Estimates for ideal, clean interfaces

crystal	functional	remark	work of separation [J/m^2]
I4/mmm ZrH2(101) on Pm-3m ThRh3(100)	ML-r2SCAN+rVV10	-	4.09
rock-salt KI (100) on top of trigonal SrZn₂P₂ (0001)	ML-r2SCAN+rVV10	-	0.36
C2221 Y3TaO7(010) on I4/mmm Sr2ZnN2(001)	ML-r2SCAN+rVV10	-	1
triclinic Te₃SeO₈ (001) on top of trigonal Se (101̄0)	ML-r2SCAN+rVV10	-	0.19
6H SiC (0001)A on top of hexagonal LiO (0001)	ML-r2SCAN+rVV10	-	5.01
Pm-3m ZrIr3(100) on Cmce BaB2Se6(001)	ML-r2SCAN+rVV10	this method failed a lab check: work of separation	2.48
B₂₇-TiB (001) on top of orthorhombic AgCu₂PS₄ (010)	ML-r2SCAN+rVV10	this method failed a lab check: work of separation	2.47
Pm-3n Cr3Si(100) on Pm-3m ScRh3(100)	ML-r2SCAN+rVV10	-	5.01
rhombohedral Bi (011̄2) on top of orthorhombic ScGe (111)	ML-r2SCAN+rVV10	-	0.96
antiperovskite Ti₃AlN (110) on top of hexagonal Tb (101̄0)	ML-r2SCAN+rVV10	-	3.08
Pnma TiSi(001) on Im-3m Ta(110)	ML-r2SCAN+rVV10	-	3.83
Pbcn W2C(010) on P63/mmc Mg(0001)	ML-r2SCAN+rVV10	-	3.03
cubic ScS (100) on top of cubic YZn (111)	ML-r2SCAN+rVV10	-	1.23
Fm-3m PtIn2(111) on P63/mcm Sc5Ge3(0001)	ML-r2SCAN+rVV10	-	2.69
rhombohedral InF₃ (011̄2) on top of rhombohedral Ba₃As₂O₈ (0001)	ML-r2SCAN+rVV10	-	0.37
Fm-3m Al(100) on I4/mmm Sr2ZnN2(001)	ML-r2SCAN+rVV10	this method failed a lab check: work of separation	1.66
rhombohedral GaF₃ (011̄2) on top of rhombohedral Fe₂O₃ (101̄1)	ML-r2SCAN+rVV10	-	1.44
Pnnm CrB4(001) on I41/amd Mo2N(101)	ML-r2SCAN+rVV10	-	5.69
hexagonal La (0001) on top of C40 NbGe₂ (0001)	ML-r2SCAN+rVV10	-	2.8
Cr (110) in contact with Li₃PO₄ (010) (lithiophosphate structure)	ML-r2SCAN+rVV10	this method failed a lab check: a work of adhesion's change between two substrates	1.01
cubic SrTl (111) on top of CaCu5-type ThIr₅ (112̄1)	ML-r2SCAN+rVV10	-	2.59
cubic LaRu₂ (100) on top of orthorhombic Ni₂Ge (001)	ML-r2SCAN+rVV10	-	3.63
Pm-3n Nb3Au(110) on Fm-3m Cu(110)	ML-r2SCAN+rVV10	-	4.43
C2/m CuNbO3(110) on R-3m TlSbTe2(10-14)	ML-r2SCAN+rVV10	-	0.58